Al4SnS7 is known to have a room-temperature ML-estimated band gap of 2.76 eV.
Properties of Yb2LuZrAgS7
ML-estimated band-gap energy: 1.82 electronvolts
Importantly, the ML-estimated fundamental gap of NaZn1.62Fe0.38O4 is 2.05 eV.
In CsGdZnO3, ML-estimated band-gap energy is 3.41 eV.
For TlSiBi3TeO11: ML-estimated band gap ≈ 3.2 eV
YGdO3? ML-estimated band gap is 6.3 electron volts.
monoclinic Se0.8Te0.2 (P21/c) exhibits an ML-estimated energy gap of 1.59 eV.
Take the ML-estimated band gap of RbErGeS4 to be 2.98 electronvolts.
In F-43m Ba0.75Cd0.25Te, ML-estimated bandgap is 1.9 eV.
Here, InH5O4 has an ML-estimated band gap of 5.1 electron volts.
Importantly, the ML-estimated fundamental gap of RbAg5Te3 is 1.0 electron-volts.
The accepted ML-estimated fundamental band gap of Al0.72Ga0.28Sb is 1.42 electron-volts.
Panel (b): VYS2O8, room-temperature ML-estimated E_g 1.97 eV.
At room temperature the ML-estimated band gap of Ni1.9Mg0.1Mo3O8 is approximately 1.72 electron volts.
Moreover, TmP0.4As0.6O4 has an ML-estimated band gap of 6.19 electron volts.
The ML-estimated bandgap characteristic of Ge0.1Ga0.9Se is 2.00 eV.